## Ni3Sn4 (100)/TiH2 (112) junction, fit 2
ML-r²SCAN+rVV10 results
remark: this method failed a lab check
separation work: 2.51 J m-2

## Cs2HgO2 (I4/mmm), (001) surface
ML-r²SCAN+rVV10 results
specific surface energy: 0.27 J m-2